formula  space group  method  energy separation between the two highest valence bands [eV]
tetragonal ordered Cs0.8K0.2Cl  I4  ML-r2SCAN+rVV10  0.000
trigonal ammonium hexafluorotitanate(IV) ((NH4)2TiF6)  P-3m1  ML-r2SCAN+rVV10  0.001
monoclinic ZrSc2Rb2Po6  C2/m  ML-r2SCAN+rVV10  0.004
Y2PbAt2  R-3m  ML-r2SCAN+rVV10  0.002